Formula	Symmetry	Case	Method	Remark	Result
Ga4BaO7	C2/c	-	ML-r2SCAN	-	lattice contribution to the thermal conductivity at room temperature (directional average, single isotope per element, r2SCAN + BTE) 4.6 W/(m K)
Al2S2Se	Cmc21	-	ML-optB88-vdW	-	formation energy per atom -1.04 eV/atom
Ta2TiS6	P63/mcm	-	ML-r2SCAN	-	G-modulus 24.4 GPa
Co83Nb9B8 glass	-	-	ML-r2SCAN	a learned potential made the glass	formation energy per atom 0.08 eV/atom
Y(AlH4)3	Fm-3c	-	ML-HSE06	-	optical dielectric constant 3.73
amorphous Te49Sb36Bi15	-	-	ML-r2SCAN+rVV10	a learned potential made the glass	density 6.12 g cm⁻³
V7N8	Fmm2	-	ML-r2SCAN	-	formation energy per atom -1.20 eV/atom
Ca14NpSc6F49	R3	-	ML-HSE06	-	optical dielectric constant 2.26
amorphous GeO2-Y2O3-ZrO2 (28.7 mol% ZrO2 and 19.8 mol% Y2O3, balance GeO2)	-	-	ML-r2SCAN+rVV10	a learned potential made the glass	formation energy per atom -2.90 eV/atom
amorphous Se51W29Bi20 oxide	-	-	ML-r2SCAN with HSE06's shift	a learned potential made the glass; this method failed a lab check	estimated optical gap E_opt from Tauc extrapolation 3.96 eV
amorphous Al2O3-Y2O3-HfO2 (26.1 mol% HfO2 and 17.4 mol% Y2O3, balance Al2O3)	-	-	ML-r2SCAN+rVV10	a learned potential made the glass	density 4.78 g cm⁻³
amorphous SiO2/HfO2 with an oxide layer of 75% Ba and 25% Cs	-	-	ML-r2SCAN	a learned potential made the glass; this method failed a lab check; the HfO2 is largely crystalline	shift in threshold voltage -1.566 V
Be3(AsO4)2·2H2O	C2/c	-	ML-r2SCAN	-	static εr 5.63
AuNaTe2	P21/c	-	ML-HSE06	-	estimated E_gap 0.97 eV
orthorhombic perovskite LuNdO3	-	O vacancy (V_O) diffusion, ion charge: -2, path: the easiest	ML-HSE06 on a learned potential's paths	-	barrier height for migration 0.45 eV
Y2OS2	P21/c	(10-2) surface, from the bulk band edges	ML-HSE06	-	IP 6.15 eV
AgCd3Zn4Nb	I-42m	-	ML-r2SCAN	-	formation energy per atom 0.02 eV/atom
CaMgC2O6	R-3	-	ML-r2SCAN+U	without LO-TO splitting	highest phonon wavenumber at q = 0 (without LO–TO splitting) 1436 cm^-1
amorphous Te44Si30Se15Ga11	-	-	ML-r2SCAN+rVV10	a learned potential made the glass	formation energy per atom -0.13 eV/atom
amorphous Ta2O5-Sc2O3-Al2O3-SiO2 (17.9 mol% Sc2O3, 14.2 mol% Al2O3 and 11.3 mol% SiO2, balance Ta2O5)	-	-	ML-r2SCAN	a learned potential made the glass	formation energy per atom -3.06 eV/atom
Ba	Im-3m	dilute-limit Se incorporation	ML-r2SCAN	-	solution energy relative to the elemental solute -2.66 eV
Cu3Mn on amorphous HfO2	-	-	ML-r2SCAN	a learned potential made the glass; this method failed a lab check	eWF 4.01 eV
Rb3In(PO4)2	C2/m	-	ML-r2SCAN	-	electron effective mass 0.52 m_0
Rh(111) on ZrO2(001) (baddeleyite structure)	-	-	ML-r2SCAN+rVV10 with HSE06 band edges	-	n-SBH 1.75 eV